Estimates, from a fitted model

Columns: ML-estimated energy gap [eV]; ML-estimated high-frequency dielectric constant; ML-estimated incompressibility [GPa]; ML-estimated hardness [HV]
Al₀.₉Cu₁.₆Se₁.₄ is 2.13, 7.1, 65, 273
Mn0.16Zn0.84Te is 2.28, 7.5, 46, 140
AgGa0.45Ho0.55Se2 is 1.67, 7.3, 52, 178
Mn₃F₃BiS₃ is 1.91, 5.9, 57, 229
Bi11.85Ga0.15VO20 is 3.01, 5.9, 64, 338
Tl₃AsTe₃ is 0.80, 13, 18, 59
Ba3CuO2 is 1.38, 5.6, 32, 259
STaN2 is 1.43, 9, 100, 929
Mo₀.₄W₀.₆S₂ is 2.03, 12, 54, 651
Li₂GeWS₆ is 2.21, 5.3, 25, 235
Li₀.₅Zn₀.₄₁Ge₁.₅₉Ga₀.₅N₃ is 3.39, 4.7, 150, 1448
ordered K₀.₅Rb₀.₅Se is 1.71, 3.5, 16, 73
Na1.7Rb0.3ZnS2 is 3.47, 3.9, 34, 138
La₆Nd₂GeS₁₄ is 2.39, 6.8, 71, 335
CsPbBr₀.₂Cl₂.₈ is 2.91, 3.7, 19, 52
PrAsH5CO7 is 5.24, 2.8, 44, 227
LiTl₄InSe₄ is 1.29, 9, 23, 74
Sn₂MoO₅ is 2.28, 5.6, 37, 384
ordered Ba₀.₅Sr₀.₅WO₄ is 4.80, 3.5, 66, 387
K₃Eu₀.₉₉Ce₀.₀₁P₂O₈ is 3.22, 2.8, 59, 460
La₄Se₃S₄ is 1.68, 8, 69, 272
SbPI₈O is 1.64, 6.0, 10, 83
tetragonal LiAl₀.₇In₀.₃Te₂ (I4̄2d, No. 122) is 2.34, 5.8, 30, 183
tetragonal Ti₀.₉₁Ge₀.₀₉S₂ (P4₂/mnm, No. 136) is 0.63, 15, 56, 218
Al0.76In1.24Se3 (P61) is 2.33, 6.0, 33, 264
SnTe₀.₄₈S₀.₅₂ is 0.65, 18, 35, 78
Ho₂O₂.₉₅I₀.₀₅ is 5.36, 3.6, 150, 837
Cs4RbPd2I13 is 1.09, 6.2, 12, 71
Al₅Ge(BiS₃)₄ is 1.69, 7.2, 35, 199
K₂WS₄ is 2.51, 4.2, 16, 93
rhombohedral CsS₂O₆ (R3̄m, No. 166) is 6.95, 2.3, 13, 171
CsTl₀.₂₂₅Au₀.₆₇₅Cl₃ is 1.63, 5.4, 14, 84